compound & space group & functional & result \\
\hline
Sr3Pt2O7 & I4/mmm & ML-r²SCAN+U & stiffness coefficient c$_{13}$ 86 GPa \\
NiAl$_{2}$ZrB$_{8}$ & Cmcm & ML-DFT-r2SCAN & reflectivity for light of wavelength 450 nm 42.6 % \\
Rh$_{10}$Ni$_{9}$Cu$_{6}$In$_{5}$ & R$\bar{3}$m & ML-DFT-r2SCAN & volume magnetization μ$_{0M}$ 0.198 T \\
GeSe$_{3}$S & P$\bar{1}$ & ML-r²SCAN+rVV10 & cohesive energy 3.20 eV atom⁻¹ \\
W$_{5}$Rh$_{6}$Mo$_{5}$Ni$_{5}$Nb$_{2}$ & Pccm & ML-DFT-r2SCAN & ε$_{2}$^inter(0.75 eV) 63 \\
ScGe4Te5 & Cm & ML-r²SCAN+rVV10 & lightness (L*) 83.5 \\
GaLiSe$_{2}$ & P$\bar{4}$m2 & ML-r²SCAN+U and PBEsol+U & α$_{e}$ 13.6 Å³ per formula unit \\
TaPd$_{8}$Sb$_{2}$ & Ibca & ML-DFT-r2SCAN & reflectivity for light of wavelength 550 nm 56.3 % \\